Surrogate-model predictions

ML-estimated HSE06 hybrid DFT predicts that a defect pair of a Li interstitial and interstitial Ga (Li(i)–Ga(i)) in α-gallium nitride has a pairing energy (> 0 is attractive) for n-type limit, EF = Ec of 0.39 eV.